Output of a DFT surrogate for real and hypothetical materials:

When Er$_{2}$Pd$_{3}$Ga$_{5}$ (space group Cmc2$_{1}$, No. 36) is calculated with ML-DFT-r2SCAN (remark: probably metallic, and in good metals electrons carry most of the heat), the minimum lattice thermal conductivity is 0.684 W m⁻¹ K⁻¹.

We ran ML-DFT-r2SCAN on Ag$_{2}$GeSiSeS$_{3}$ (space group P6$_{3}$, No. 173) and found that its absolute value of the hydrostatic piezoelectric charge coefficient is 5.67 pC/N.

When CrGe$_{2}$ (space group I4/mcm, No. 140) is calculated with ML-DFT-r2SCAN, the DOS at E$_{F}$ is 0.331 per eV per atom.

We ran ML-DFT-r2SCAN on Zr$_{3}$Ir$_{2}$AuAl$_{3}$ (space group P$\bar{6}$2m, No. 189) and found that its R at λ = 633 nm is 56.9 %.

We ran ML-DFT-r2SCAN on Sb$_{14}$WO$_{24}$ (space group P3$_{1}$21, No. 152) and found that its elastic modulus c$_{44}$ is 20.2 GPa.

When Fe$_{3}$Ge$_{4}$Si$_{2}$ (space group C2/m, No. 12) is calculated with ML-DFT-r2SCAN, the interband ε$_{2}$ at 1.5 eV is 21.2.

When CaBi$_{2}$LaO$_{6}$ (space group R3, No. 146) is calculated with ML-DFT-r2SCAN, the cohesive energy E$_{c}$ is 4.95 eV per atom.

When GeAsS3F (space group P21/c) (at 300 K) is calculated with ML-r2SCAN+rVV10, the 100 × τ$_{4ph}$⁻¹/τ$_{total}$⁻¹ for heat-carrying modes is 17.8.

When Y$_{3}$Au$_{3}$Al$_{8}$ (space group C2/m, No. 12) is calculated with ML-DFT-r2SCAN, the Fermi-surface rms average of v$_{F}$ is 5.03 ×10⁵ m/s.

We ran ML-DFT-r2SCAN on KLi$_{2}$TlBr$_{4}$ (space group Cm, No. 8) and found that its r2SCAN band gap without spin-orbit coupling is 4.14 eV.

When NbC(001) covered by Cu(111) is calculated with ML-r2SCAN+rVV10, the interfacial separation is 2.18 Å.

We ran ML-r2SCAN+rVV10 on Sc2TiSnO6 (space group P-1) and found that its density-of-states mass of conduction electrons is 4.1 m_0.

We ran ML-DFT-r2SCAN on the (100) surface of CsIrAs2Se6 (space group P21/c) (from the bulk band edges) and found that its CBM depth below vacuum is 3.66 eV.

We ran ML-r2SCAN+rVV10 with HSE06 band edges on rhombohedral BaTiO$_{3}$(11$\bar{2}$0) with a zinc-blende BN(100) overlayer and found that its CBM of BN relative to BaTiO$_{3}$ is 4.09 eV.

We ran ML-r2SCAN+rVV10 on Ba12RhPd5 (space group C2/m) and found that its VLT (10 nm film) is 46.4 %.

We ran ML-DFT-r2SCAN on MgZnGe$_{2}$As$_{4}$ (space group I$\bar{4}$, No. 82) (at 300 K) and found that its anharmonic phonon linewidth as a percentage of phonon frequency (weighted by heat capacity) is 0.67.

We ran ML-DFT-r2SCAN on Fe$_{3}$Au (space group P4/nmm, No. 129) and found that its interband ε$_{2}$ at 5 eV is 5.90.

We ran ML-r2SCAN+rVV10 with HSE06 band edges on NdRhO$_{3}$(100) covered by TiSi$_{2}$(021) (Cmcm) (remark: this method failed a lab check; 4f levels left out) and found that its p-type Schottky barrier is 1.53 eV.

When Al$_{2}$TeO$_{6}$ (space group P321, No. 150) is calculated with ML-DFT-HSE06, the predicted band gap in the presence of spin-orbit coupling is 5.06 eV.

When Zn$_{2}$Ta$_{2}$O$_{7}$ (space group C2/m, No. 12) is calculated with ML-r2SCAN+SOC, the conduction-band spin splitting is 0.0 meV.

We ran ML-DFT-r2SCAN on Y2IrSc3 (space group Cm) and found that its ρ is 5.73 g/cc.

We ran ML-r2SCAN+rVV10 on CdLaAgTe$_{2}$S (space group Cmcm, No. 63) (at 300 K) and found that its upper cut-off frequency enclosing 50% of the integrated spectral thermal conductivity κ(ω) is 27.1 1/cm.

We ran ML-DFT-r2SCAN on Ti$_{4}$CP$_{2}$B (space group P$\bar{6}$2m, No. 189) and found that its interband ε$_{2}$ at 0.5 eV is 33.2.

When AuZrAs (space group C2, No. 5) is calculated with ML-DFT-r2SCAN, the speed of longitudinal sound waves is 4.07 km/s.